Estimated by a model fitted to DFT

## orthorhombic Rb2PtS2(013) on cubic AlAs(110)
estimated r2SCAN+rVV10 results
work of interfacial separation: 0.6 J/m2

## tetragonal Ta4N5(100) on SnSe(010) (Cmcm)
estimated r2SCAN+rVV10 results
remark: this method failed a lab check: work of separation
work of interfacial separation: 1.2 J/m2

## CoAl(110) on NbN(001) (rock salt structure)
estimated r2SCAN+rVV10 results
remark: this method has passed no lab check, and failed one on pairs that react
work of separation (WoS): 2.6 J/m2

## P213 RhSi(100) on P42/mnm ZnSb2O6(100)
estimated r2SCAN+rVV10 results
remark: this method failed a lab check: work of separation
work of interfacial separation: 2.3 J/m2

## cubic Au(110) on trigonal La2O3(0001)
estimated r2SCAN+rVV10 results
remark: this method failed a lab check: work of separation
work of interfacial separation: 0.8 J/m2

## hexagonal Zr(0001) on rhombohedral AgScO2(0001)
estimated r2SCAN+rVV10 results
remark: this method failed a lab check: work of separation
work of interfacial separation: 3.3 J/m2

## Fd-3m ZrW2(110) on P-3m1 MgI2(0001)
estimated r2SCAN+rVV10 results
remark: this method failed a lab check: work of separation
work of interfacial separation: 0.6 J/m2

## P63/mmc MoSe2(0001) on Pnma GdScO3(110)
estimated r2SCAN+rVV10 results
work of interfacial separation: 0.4 J/m2